{"formula": "crystalline TaZrC2/amorphous SiO2 interface", "xc": "ML-r2SCAN", "remark": "a learned potential made the glass", "unrelaxed work of separation [J/m²]": 1.05}
{"formula": "CaPt/amorphous HfO2 interface, interfacial oxygen 4.5 nm⁻²", "xc": "ML-r2SCAN", "remark": "a learned potential made the glass", "unrelaxed work of separation [J/m²]": 3.15}
{"formula": "crystalline Ta3Nb on amorphous HfO2 with 4.5 O/nm² between them", "xc": "ML-r2SCAN", "remark": "a learned potential made the glass", "unrelaxed work of separation [J/m²]": 3.06}
{"formula": "CdPd/amorphous HfO2 interface", "xc": "ML-r2SCAN", "remark": "a learned potential made the glass", "unrelaxed work of separation [J/m²]": 0.89}
{"formula": "In3Ag/amorphous ZrO2 interface", "xc": "ML-r2SCAN", "remark": "a learned potential made the glass", "unrelaxed work of separation [J/m²]": 0.42}
{"formula": "ScZn on amorphous HfO2", "xc": "ML-r2SCAN", "remark": "a learned potential made the glass", "unrelaxed work of separation [J/m²]": 3.45}
{"formula": "MgMo/amorphous HfO2 interface", "xc": "ML-r2SCAN", "remark": "a learned potential made the glass", "unrelaxed work of separation [J/m²]": 1.93}
{"formula": "crystalline Ta3Mo on amorphous SiO2", "xc": "ML-r2SCAN", "remark": "a learned potential made the glass", "unrelaxed work of separation [J/m²]": 2.40}
{"formula": "Au3Pd on amorphous HfSiO4", "xc": "ML-r2SCAN", "remark": "a learned potential made the glass", "unrelaxed work of separation [J/m²]": 0.33}
{"formula": "IrRh/amorphous ZrO2 interface", "xc": "ML-r2SCAN", "remark": "a learned potential made the glass", "unrelaxed work of separation [J/m²]": 1.81}
{"formula": "CaRu on amorphous SiO2", "xc": "ML-r2SCAN", "remark": "a learned potential made the glass", "unrelaxed work of separation [J/m²]": 2.09}
{"formula": "crystalline RuZn/amorphous Al2O3 interface, interfacial oxygen 7 nm⁻²", "xc": "ML-r2SCAN", "remark": "a learned potential made the glass", "unrelaxed work of separation [J/m²]": 2.15}
{"formula": "Pd3Hf on amorphous HfO2", "xc": "ML-r2SCAN", "remark": "a learned potential made the glass", "unrelaxed work of separation [J/m²]": 1.91}
{"formula": "largely disordered RhV/amorphous ZrO2 interface", "xc": "ML-r2SCAN", "remark": "a learned potential made the glass", "unrelaxed work of separation [J/m²]": 3.65}
{"formula": "crystalline Fe3TaN4 on amorphous Al2O3", "xc": "ML-r2SCAN", "remark": "a learned potential made the glass", "unrelaxed work of separation [J/m²]": 1.47}
{"formula": "Mg3Mo/amorphous HfSiO4 interface", "xc": "ML-r2SCAN", "remark": "a learned potential made the glass", "unrelaxed work of separation [J/m²]": 1.41}
{"formula": "CuSc/amorphous HfO2 interface", "xc": "ML-r2SCAN", "remark": "a learned potential made the glass", "unrelaxed work of separation [J/m²]": 3.71}
{"formula": "crystalline TaZrN2/amorphous HfSiO4 interface, interfacial oxygen 2 nm⁻²", "xc": "ML-r2SCAN", "remark": "a learned potential made the glass", "unrelaxed work of separation [J/m²]": 1.36}
{"formula": "crystalline HfTaC2/amorphous ZrO2 interface", "xc": "ML-r2SCAN", "remark": "a learned potential made the glass", "unrelaxed work of separation [J/m²]": 2.17}
{"formula": "Cu3Au/amorphous SiO2 interface", "xc": "ML-r2SCAN", "remark": "a learned potential made the glass", "unrelaxed work of separation [J/m²]": 0.32}
{"formula": "crystalline V3TaN4/amorphous Al2O3 interface, interfacial oxygen 2 nm⁻²", "xc": "ML-r2SCAN", "remark": "a learned potential made the glass", "unrelaxed work of separation [J/m²]": 2.39}
{"formula": "Co3Lu/amorphous HfO2 interface", "xc": "ML-r2SCAN", "remark": "a learned potential made the glass", "unrelaxed work of separation [J/m²]": 3.24}
{"formula": "Pt3In on amorphous HfO2", "xc": "ML-r2SCAN", "remark": "a learned potential made the glass", "unrelaxed work of separation [J/m²]": 1.27}
{"formula": "largely disordered Tl3Ni/amorphous Al2O3 interface", "xc": "ML-r2SCAN", "remark": "a learned potential made the glass", "unrelaxed work of separation [J/m²]": 0.38}
{"formula": "Hf3Ag on amorphous ZrO2", "xc": "ML-r2SCAN", "remark": "a learned potential made the glass", "unrelaxed work of separation [J/m²]": 3.79}
{"formula": "Hf3Si/amorphous HfO2 interface", "xc": "ML-r2SCAN", "remark": "a learned potential made the glass", "unrelaxed work of separation [J/m²]": 3.50}
{"formula": "ScSb/amorphous ZrO2 interface", "xc": "ML-r2SCAN", "remark": "a learned potential made the glass", "unrelaxed work of separation [J/m²]": 2.05}
{"formula": "Ag3La on amorphous Al2O3", "xc": "ML-r2SCAN", "remark": "a learned potential made the glass", "unrelaxed work of separation [J/m²]": 1.97}
{"formula": "Zr3Sr on amorphous Al2O3 with 2 O/nm² between them", "xc": "ML-r2SCAN", "remark": "a learned potential made the glass", "unrelaxed work of separation [J/m²]": 2.85}
{"formula": "crystalline W3Nb/amorphous Al2O3 interface", "xc": "ML-r2SCAN", "remark": "a learned potential made the glass", "unrelaxed work of separation [J/m²]": 2.69}
{"formula": "In3Ru on amorphous ZrO2 with 2 O/nm² between them", "xc": "ML-r2SCAN", "remark": "a learned potential made the glass", "unrelaxed work of separation [J/m²]": 1.41}
{"formula": "crystalline Mo3ZrN4/amorphous Al2O3 interface", "xc": "ML-r2SCAN", "remark": "a learned potential made the glass", "unrelaxed work of separation [J/m²]": 1.65}